Properties predicted by machine learning for real and hypothetical materials (not first-principles results).

ML-r²SCAN+rVV10 run on La (111) (Fm-3m)/MgSiN2 (010) (Pna2_1) junction (remark: this method failed a lab check) finished: work of separation = 2.28 J m-2
ML-r²SCAN+rVV10 run on CaO (100) (Fm-3m)/Cu (100) (Fm-3m) junction, coincidence cell 4 (remark: this method failed a lab check) finished: work of separation = 1.02 J m-2
ML-r²SCAN+rVV10 run on Fm-3m Cu(100) on I-42d MgGeP2(110) (remark: this method failed a lab check) finished: work of separation = 1.97 J m-2
ML-r²SCAN+rVV10 run on LaMg3 (111) (Fm-3m)/Cu (111) (Fm-3m) junction (remark: this method failed a lab check) finished: work of separation = 2.47 J m-2
ML-r²SCAN+rVV10 run on Pd3S (110) (Cmcm)/KInTe2 (211) (I4/mcm) junction (remark: this method failed a lab check) finished: work of separation = 1.39 J m-2
ML-r²SCAN+rVV10 run on NbN (100) (Fm-3m)/BeSe (110) (F-43m) junction (remark: this method failed a lab check) finished: work of separation = 0.69 J m-2
ML-r²SCAN+rVV10 run on Ti2AlN (0001) (P6_3/mmc)/Ho2O3 (110) (Ia-3) junction (remark: this method failed a lab check) finished: work of separation = 1.81 J m-2
ML-r²SCAN+rVV10 run on KAuO2 (010) (Pmmm)/CdS (100) (F-43m) junction (remark: this method failed a lab check) finished: work of separation = 0.63 J m-2
ML-r²SCAN+rVV10 run on Al (110) (Fm-3m)/TiSi2 (010) (Fddd) junction, coincidence cell 2 (remark: this method failed a lab check) finished: work of separation = 2.40 J m-2
ML-r²SCAN+rVV10 run on RuB2 (100) (Pmmn)/MoO2 (100) (P4_2/mnm) junction (remark: this method failed a lab check) finished: work of separation = 2.09 J m-2
ML-r²SCAN+rVV10 run on YbIn (100) (Pm-3m)/LiO (0001) (P6_3/mmc) junction (remark: this method failed a lab check) finished: work of separation = 6.36 J m-2
ML-r²SCAN+rVV10 run on Ibam Ba2ZnSb2(010) on R-3c Ga2O3(10-11) (remark: this method failed a lab check) finished: work of separation = 1.28 J m-2
ML-r²SCAN+rVV10 run on RbLuO2 (0001) (R-3m)/TbPO4 (100) (I4_1/amd) junction (remark: this method failed a lab check) finished: work of separation = 0.22 J m-2
ML-r²SCAN+rVV10 run on HfW2 (110) (Fd-3m)/PtSn2 (111) (Fm-3m) junction (remark: this method failed a lab check) finished: work of separation = 3.18 J m-2
ML-r²SCAN+rVV10 run on BaSnO3 (110) (Pm-3m)/AgIn5Se8 (001) (P-42m) junction (remark: this method failed a lab check) finished: work of separation = 0.50 J m-2
ML-r²SCAN+rVV10 run on P42/mnm TaO2(100) on P42/nmc HfO2(100), fit 2 (remark: this method failed a lab check) finished: work of separation = 1.69 J m-2